Machine-learning estimates, not calculations

| Crystal | Method | Remark | Result |
|---|---|---|---|
| MoSi2 (110)/Ti (0001) interface | ML-estimated r2SCAN+rVV10 | this method has passed no lab check, and failed one on pairs that react | ideal work of separation (W_sep) 4.6 J m⁻² |
| V2B3 (111) [Cmcm] with a Sn (110) [I41/amd] overlayer | ML-estimated r2SCAN+rVV10 | - | separation work 2.1 J m⁻² |
| Pm-3m TbMg(111) on Fd-3m LuRh2(111) | ML-estimated r2SCAN+rVV10 | - | separation work 3.9 J m⁻² |
| Co (0001) [P63/mmc] with a HfIr3 (111) [Pm-3m] overlayer | ML-estimated r2SCAN+rVV10 | - | separation work 4.5 J m⁻² |